- BiGeTe3 [R-3]: ML-r2SCAN+rVV10 phonon free energy at 1000 K -535 meV atom⁻¹
- TlGe2Sb3Se2S7 [Cc]: ML-r2SCAN+rVV10 phonon free energy at 1000 K -437 meV atom⁻¹
- BaAg2SnSe4 [No. 23]: ML-r2SCAN+rVV10 phonon free energy at 1000 K -527 meV atom⁻¹
- Br3FeV2O8 [No. 150]: ML-r2SCAN+U phonon free energy at 1000 K -268 meV atom⁻¹